Machine-learning estimates for possibly hypothetical materials (not calculations).

ML-r2SCAN run on CaCo₁₅Ir₅Pd [P6̄2m] finished: reflectance (dip in reflectance) = 59.0 %
ML-HSE06 run on LiSr₂AlS₄ [I4̄] finished: net magnetic moment = 0.000 μB per atom
ML-r2SCAN+rVV10 run on InGaSi₃Sb₂ [R3̄m] finished: mean sound speed = 3.00 km/s
ML-r2SCAN run on Sr4HfZr2SnSe12 [Cm] finished: universal anisotropy index = 0.79